A fitted model's guesses for real and hypothetical materials (not first-principles results):

Compound	Symmetry	Case	Method	Remark	Result
β-Al0.5In0.25Ga1.25O3/β-(Al0.375Ga0.625)2O3 heterostructure on a (010) β-In0.25Ga1.75O3 substrate	-	-	an ML model of a dielectric-dependent hybrid with spin–orbit coupling	this method failed a lab check	electron barrier from the first layer into the second 0.5 eV
single-layer InSe on a CoSi2(110) electrode	-	-	ML-r²SCAN+rVV10	-	unrelaxed work of separation 0.6 J/m²
dizirconium carbide (Zr2C)	P-3m1	(01-12) surface	ML-r²SCAN	-	work function 3.3 eV
ordered Mg0.5Zn0.5Se	I-42d	Al_Mg	ML-r²SCAN+rVV10 with HSE06 band edges	further charges may be stable	transition level above valence band (+1/0) 3.0 eV
Cs3P2I9	P-3m1	-	ML-r²SCAN+rVV10	without LO-TO splitting	highest zone-center phonon frequency 255 cm⁻¹
MgZnSeS	R3m	F_S, in the growth limit that most favours this defect	ML-r²SCAN with HSE06 band edges	further charges may be stable	formation energy with Fermi level in mid gap 1.2 eV
Ba4La2ZnIn2Te11	Cmc21	at 300 K	ML-r²SCAN+rVV10	-	isotopically pure lattice thermal conductivity 0.8 W/(m K)
Zn2GeSiBr4	P1	Pr on Zn's site	ML-r²SCAN with HSE06 band edges	further charges may be stable; 4f levels left out	transition level above valence band (+1/0) 1.7 eV
ordered MgTe0.0625S0.9375	I-43m	-	ML-HSE06	-	estimated band gap 3.8 eV
Y2O3-TiO2-HfO2 glass (molar ratio 33.3:50.7:16)	-	-	ML-r²SCAN+rVV10	a learned potential made the glass	density 5.3 g/cm³
In5SnAs3Te	P1	Se_i	an ML model of the study of a defect (r²SCAN+rVV10, against HSE06's band edges)	further charges may be stable	defect's formation energy in mid-gap, under the growth that favours it 2.1 eV
Ba2CaCdAs2Se	P3	-	ML-HSE06	-	estimated band gap 1.5 eV
yttrium scandium oxide YSc3O6	P21/m	Mg_Y, in the growth limit that most favours this defect	ML-r²SCAN with HSE06 band edges	further charges may be stable	formation energy with Fermi level in mid gap 0.7 eV
amorphous Si64Ca36 oxide	-	-	ML-r²SCAN+rVV10	a learned potential made the glass	Young's modulus 68 GPa
thulium scandium zinc sulfide Tm6Sc4ZnS16	P21/c	-	ML-r²SCAN	-	static dielectric constant 21
TaMn6Ga3GeC3	Amm2	(010) surface	ML-RPBE	-	adsorption energy of OH by RPBE -0.4 eV
GdScSe2S	Pnma	-	ML-r²SCAN	-	estimated band gap 1.5 eV
Re(0001)/KCl(110) interface	-	-	ML-r²SCAN+rVV10 with HSE06 band edges	-	electron barrier 2.5 eV
single-layer InSe on an IrTe2 electrode	-	-	ML-r²SCAN+rVV10 with HSE06 band edges	this method failed a lab check	electron barrier 0.8 eV
Hf4ScCo4Si10Mo5Rh2	I-4m2	-	ML-r²SCAN	-	formation energy -0.7 eV per atom
ordered Ba0.75Sr0.25Ag	Pm	-	ML-r²SCAN	-	estimated band gap 0.0 eV
two-layer Ti5As2Te4	-	-	ML-r²SCAN+rVV10	this method failed a lab check	work of separation 0.38 J/m²
Ru(10-11)/CdP2(010) interface	-	-	ML-r²SCAN+rVV10	this method failed a lab check	work of separation 2.8 J/m²
In2O3-GeO2-SiO2 glass (molar ratio 38.9:34.7:26.4)	-	-	ML-r²SCAN	a learned potential made the glass	static dielectric constant 11
Rb3AuO(100) covered by δ-NbN(100)	-	-	ML-r²SCAN+rVV10 with HSE06 band edges	this method failed a lab check	electron barrier -0.1 eV
Sb2OS2	P-1	interstitial H	ML-DD-RSH-CAM	further charges may be stable	transition level above valence band (+1/0) 2.1 eV
CaEu(OH)2Br2	P3m1	Eu on H's site, in the growth that favours it most	ML-r²SCAN with HSE06 band edges	further charges may be stable	formation energy with Fermi level in mid gap 1.7 eV
single-layer h-BN on a TaC(100) electrode	-	-	ML-r²SCAN+rVV10	-	unrelaxed work of separation 0.4 J/m²
ruthenium palladium phosphide RuPdP8	P-31c	Ru–Pd antisite pair, charge: 0	ML-r²SCAN	-	energy to exchange two nearby atoms 1.0 eV
CsNaAl6O4N4	P-421m	-	ML-r²SCAN+rVV10	-	shear modulus 59 GPa
intermetallic Sr2CoAl6	C2/m	-	ML-r²SCAN	-	estimated band gap 0.0 eV
two-layer Ta2TiTe4	-	-	ML-r²SCAN+rVV10	this method failed a lab check	work of separation 0.37 J/m²